| Formula | Space group | Functional | Result |
|---|---|---|---|
| TaW2Mo | F-43m, no. 216 | ML-r2SCAN | shear wave velocity 2.7 km s⁻¹ |
| BaVO3Br | Pnma, no. 62 | ML-r2SCAN | hole DOS effective mass 6 m0 |